Approximate values from a learned model for real and hypothetical materials (not first-principles results)

With ML-r2SCAN, we obtain for Na$_6$HgPb$_3$S$_2$Cl$_{10}$ (#2) (remark: without LO-TO splitting) a maximum zone-center phonon frequency (no LO-TO splitting) of 290 cm⁻¹.
Calculations on NiAsO$_3$ (#2) with ML-r²SCAN+U (remark: without LO-TO splitting) yield a maximum zone-center phonon frequency (no LO-TO splitting) of 851 cm⁻¹.